Estimates, from a fitted model

# ML-estimated lattice constant c [Å]; ML-estimated average volume per atom [Å³ per atom]; ML-estimated Debye temperature [K]
hexagonal YbTe2 (P63/mmc, hexagonal): 9.23 29.7 174
hexagonal Nb2SiC (P63/mmc, hexagonal): 12.56 13.61 509
tetragonal SnAg2CdTe4 (I-42m, tetragonal): 12.77 32.5 157
tetragonal YRu2As2 (P4/nmm, tetragonal): 9.14 16.97 316
tetragonal Y2NiGa4Pt2 (I4/mmm, tetragonal): 8.23 17.56 259
hexagonal SrPbOTe (P63mc, hexagonal): 11.97 27.2 174
tetragonal Hf2AgAs3 (P-4m2, tetragonal): 8.93 19.56 258
hexagonal Cs2Fe3As3 (P-6m2, hexagonal): 10.58 25.5 217
tetragonal GdY2O4F (P4/mmm, tetragonal): 10.29 14.14 427
hexagonal TbMgAg (P-62m, hexagonal): 3.893 23.5 205
tetragonal CeAu0.022Cu2.178Sn2 (I4/mmm, tetragonal): 13.11 20.7 251
rhombohedral InO24I3 (R3m, rhombohedral): 14.12 16.18 222
rhombohedral RbW2O6 (R-3m, rhombohedral): 7.96 14.31 330
rhombohedral Sb14AgTe2 (R-3, rhombohedral): 21.01 30.1 182
CsSr2Ni2F9 (R-3m): 17.48 15.15 327
hexagonal Ho(HS)3 (P63/m, hexagonal): 5.07 15.13 287
tetragonal BaNi2Al2 (I4/mmm, tetragonal): 12.79 20.7 273
Tm26Fe8In9 (P4/mbm): 7.27 24.5 215
PH4As4O6Br (P6/mmm): 8.87 14.88 227
tetragonal Er4Ge2S3O7 (I41/amd, tetragonal): 9.03 14.79 372
trigonal KAl(SeO4)2 (P321, trigonal): 11.06 13.99 351
rhombohedral Li0.67Co0.97Sn0.03O2 (R-3m, rhombohedral): 15.14 9.12 499
hexagonal LiZn2H7Ru (P63/mmc, hexagonal): 8.92 9.15 385
MgS2O6F2 (P-3): 9.21 13.52 351